Estimated by a model fitted to DFT

With ML-predicted r2SCAN+rVV10, we obtain for a SnO$_{2}$(100)/Sr$_{3}$Ti$_{2}$O$_{7}$(001) junction a work of separation per unit area of 0.78 J/m². Calculations on a fcc Co(110)/AgInS$_{2}$(110) junction with ML-predicted r2SCAN+rVV10 (remark: this method failed a lab check: work of separation) yield a work of separation per unit area of 2.01 J/m². With ML-predicted r2SCAN+rVV10, we obtain for a Cs(100)/AgScO$_{2}$(01$\bar{1}$2) junction (remark: this method failed a lab check: work of separation) a work of separation per unit area of 0.67 J/m². Calculations on P4/mbm Nb3B2(100) on I4/mcm Zr2Ni(101) with ML-predicted r2SCAN+rVV10 yield a work of separation per unit area of 4.34 J/m². With ML-predicted r2SCAN+rVV10, we obtain for a Pt$_{2}$Ge(11$\bar{2}$1)/Rb$_{2}$Se(111) junction (remark: this method failed a lab check: work of separation) a work of separation per unit area of 0.56 J/m². Calculations on a HfSi$_{2}$(021)/LaSeF(0001) junction with ML-predicted r2SCAN+rVV10 (remark: this method failed a lab check: work of separation) yield a work of separation per unit area of 0.68 J/m². With ML-predicted r2SCAN+rVV10, we obtain for P63/mmc Ti2AlC(0001) on P63/mmc LiO(0001) (remark: this method failed a lab check: work of separation) a work of separation per unit area of 10.87 J/m². Calculations on a B$_{13}$C$_{2}$(01$\bar{1}$2)/Zr$_{3}$AlN(001) junction with ML-predicted r2SCAN+rVV10 yield a work of separation per unit area of 4.18 J/m². With ML-predicted r2SCAN+rVV10, we obtain for P-3m1 PtTe2(0001) on Pm-3m LaPb3(111) a work of separation per unit area of 0.84 J/m². Calculations on Im-3m W(111) on I-42d CaGeN2(001) with ML-predicted r2SCAN+rVV10 (remark: this method failed a lab check: work of separation) yield a work of separation per unit area of 3.54 J/m². Calculations on PbO(001) with a CoAl(110) overlayer with ML-predicted r2SCAN+rVV10 (remark: this method failed a lab check: a work of adhesion's change between two substrates) yield an interface separation energy of 0.75 J/m². With ML-predicted r2SCAN+rVV10, we obtain for a PtGe$_{2}$(010)/Co$_{2}$MnGe(110) junction a work of separation per unit area of 2.82 J/m². Calculations on a V(100)/trigonal La$_{2}$O$_{3}$(0001) junction with ML-predicted r2SCAN+rVV10 (remark: this method failed a lab check: work of separation) yield a work of separation per unit area of 1.8 J/m². With ML-predicted r2SCAN+rVV10, we obtain for a Ti$_{5}$Si$_{3}$(10$\bar{1}$0)/Cu(111) junction a work of separation per unit area of 3.6 J/m². With ML-predicted r2SCAN+rVV10, we obtain for I4/mmm Bi2O2Se(101) on Pnma GeS(100) a work of separation per unit area of 0.38 J/m². Calculations on Fm-3m Cu(110) on R-3m RbLuS2(10-14) with ML-predicted r2SCAN+rVV10 (remark: this method failed a lab check: work of separation) yield a work of separation per unit area of 0.91 J/m². Calculations on a Zr(10$\bar{1}$0)/IrGe$_{4}$(10$\bar{1}$1) junction with ML-predicted r2SCAN+rVV10 yield a work of separation per unit area of 3.51 J/m². With ML-predicted r2SCAN+rVV10, we obtain for Im-3m Fe(110) on Im-3m Li(100) a work of separation per unit area of 2.45 J/m². Calculations on a PtCoO$_{2}$(01$\bar{1}$2)/CaTe(100) junction with ML-predicted r2SCAN+rVV10 (remark: this method failed a lab check: work of separation) yield a work of separation per unit area of 1.09 J/m². Calculations on a PtSn(10$\bar{1}$1)/Ir$_{3}$Si$_{4}$(100) junction with ML-predicted r2SCAN+rVV10 yield a work of separation per unit area of 3.03 J/m². With ML-predicted r2SCAN+rVV10, we obtain for a Bi$_{2}$O$_{3}$(010)/Hf$_{2}$N$_{2}$S(01$\bar{1}$1) junction a work of separation per unit area of 0.67 J/m². Calculations on a ZrMo$_{2}$(111)/SrMnO$_{3}$(111) junction with ML-predicted r2SCAN+rVV10 (remark: this method failed a lab check: work of separation) yield a work of separation per unit area of 4.55 J/m². Calculations on a PtGe(001)/CoPt(001) junction with ML-predicted r2SCAN+rVV10 yield a work of separation per unit area of 3.13 J/m². With ML-predicted r2SCAN+rVV10, we obtain for an Ir(100)/Ba$_{2}$PCl(0001) junction (remark: this method failed a lab check: work of separation) a work of separation per unit area of 1.05 J/m².